# A fitted model's guesses for real and hypothetical materials

Ac3IrN4 [C2/m], (20-1) facet | ML-r2SCAN+rVV10 | specific surface energy 1.08 J m-2